ML-r²SCAN+rVV10 predicts that the (0001) surface of Na2MgAl4Se2S2 in P-3m1 has an ionization potential (IP) of 2.34 eV.